Estimated by a model fitted to DFT

* La2O3 [P-3m1], interstitial Pd atom, q = +1, hexagonal: ML-HSE06 hopping barrier for long-range diffusion 0.8 eV
* 3C-SiC, substitutional K on the C sublattice diffusing with a C vacancy [+1]: estimated r2SCAN migration barrier 5.33 eV